ML-r2SCAN+rVV10 predicts that the (11-1) surface of K3Ba4NaAs4 (space group P1) has an ionisation energy of 2.35 eV. ML-r2SCAN meta-GGA predicts that the (201) surface plane of BaLaO₆ScZr (space group P2₁/m, #11) has an ionisation energy of 5.43 eV. ML-r2SCAN meta-GGA predicts that the (210) surface plane of Al₂SSi (space group Pna2₁, #33) has an ionisation energy of 5.19 eV. ML-r2SCAN meta-GGA gives the (011̄2) surface plane of C₂O₆Pb₂Sr (space group R3̄m, #166) an ionisation energy of 5.50 eV. ML-r2SCAN+rVV10 predicts that the (211) surface plane of Al₄As₄CdTe (space group I4̄, #82) has an ionisation energy of 5.50 eV. ML-r2SCAN meta-GGA predicts that the (010) surface plane of AlAs₂GaGeSi (space group Pna2₁, #33) has an ionisation energy of 5.04 eV. ML-r2SCAN meta-GGA gives the (01-11) surface of BaCaMgCrN4 (space group P3) an ionisation energy of 2.76 eV. ML-r2SCAN meta-GGA predicts that the (110) surface plane of GeMg₂O₈SiZn₂ (space group P4₁22, #91) has an ionisation energy of 5.97 eV. ML-r2SCAN+rVV10 gives the (010) surface plane of FeK₂P₂S₆ (space group P2₁/c, #14) an ionisation energy of 4.15 eV. ML-r2SCAN+rVV10 predicts that the (001) surface plane of Cd₂Hg₁₈Rb₅Te₃₀Tl₁₁ (space group P1̄, #2) has an ionisation energy of 4.60 eV. ML-r2SCAN+U predicts that the (1-10) surface of La3CuO6 (space group P-1) has an ionisation energy of 5.61 eV. ML-r2SCAN+rVV10 gives the (010) surface of CsAlTe2 (space group C2/c) an ionisation energy of 4.40 eV. ML-r2SCAN+rVV10 gives the (0001) surface of Sc5Al6Ge6N19 (space group P-31m) an ionisation energy of 5.99 eV. ML-r2SCAN meta-GGA gives the (101̄0) surface plane of AlH₆LiRb₂ (space group P3̄m1, #164) an ionisation energy of 3.40 eV. ML-r2SCAN+rVV10 predicts that the (110) surface plane of Be₅HgMgTe₉Zn₂ (space group C2/c, #15) has an ionisation energy of 5.54 eV. ML-r2SCAN+rVV10 gives the (101) surface plane of As₄MnS₂₉Se₄Te₂ (space group Cm, #8) an ionisation energy of 5.62 eV. ML-r2SCAN meta-GGA gives the (001) surface of Be2SiSe4 (space group I-42m) an ionisation energy of 5.99 eV. ML-r2SCAN+rVV10 gives the (001) surface plane of AlCu₂InTe₄ (space group I4̄2m, #121) an ionisation energy of 4.82 eV. ML-r2SCAN+rVV10 predicts that the (100) surface plane of AlTe (space group P2/m, #10) has an ionisation energy of 5.23 eV. ML-r2SCAN meta-GGA gives the (001) surface plane of ClH₃INSn (space group P1, #1) an ionisation energy of 5.69 eV. ML-r2SCAN meta-GGA gives the (001) surface plane of O₂₄Ti₇Zr₅ (space group P2, #3) an ionisation energy of 7.69 eV. ML-r2SCAN meta-GGA predicts that the (100) surface of CsCrGeSe3 (space group P2221) has an ionisation energy of 3.81 eV. ML-r2SCAN meta-GGA gives the (101̄0) surface plane of Al₂S₃ (space group P6₁, #169) an ionisation energy of 6.39 eV. ML-r2SCAN meta-GGA predicts that the (112) surface of MgSnP2 (space group I-42d) has an ionisation energy of 5.38 eV.